Machine-learning estimates for possibly hypothetical materials.

We ran ML-r2SCAN on glassy Zr-La-Y-O-N (cation ratio Zr:La:Y = 74:23:3, N/(N+O) = 0.19) (remark: a learned potential made the glass) and found that its static dielectric constant is 26.0.